Machine-learning estimates, not calculations

Compound	Theory	Remark	Work of separation [J/m²]
YZn (100) [Pm-3m]/Ta3I7 (001) [Cmce]	estimated r2SCAN+rVV10	this method failed a lab check: work of separation	0.9
I4/m Ti5Se4(100) on P41212 SiO2(100)	estimated r2SCAN+rVV10	this method failed a lab check: work of separation	1.7
I4/mmm Gd2BiO2(101) on P-3m1 CaI2(0001)	estimated r2SCAN+rVV10	this method failed a lab check: work of separation	0.2
Tm (10-11) [P63/mmc]/HfC (100) [Fm-3m]	estimated r2SCAN+rVV10	-	2.7
ScSi (010) [Cmcm]/Zr3AlN (021) [Cmcm]	estimated r2SCAN+rVV10	-	2.4
Tl (0001) on top of pseudobrookite-structured Ta3N5 (110)	estimated r2SCAN+rVV10	this method failed its lab check	0.8
Cmcm YGe(010) on Fddd SrN6(011)	estimated r2SCAN+rVV10	this method failed a lab check: work of separation	0.9
HfO2 (111) [P21/c]/SrS2 (001) [I4/mcm]	estimated r2SCAN+rVV10	-	0.8
P42/mnm GeO2(101) on Fd-3m C(111)	estimated r2SCAN+rVV10	-	4.9
Bi2TeO5 (100) [Aem2]/HfO2 (100) [P42/nmc]	estimated r2SCAN+rVV10	-	1.1
Mo (111) [Im-3m]/Nb2B3 (111) [Cmcm]	estimated r2SCAN+rVV10	-	4
Pm-3m PdCu3(111) on P-3m1 SrZn2P2(0001)	estimated r2SCAN+rVV10	this method failed a lab check: work of separation	1.9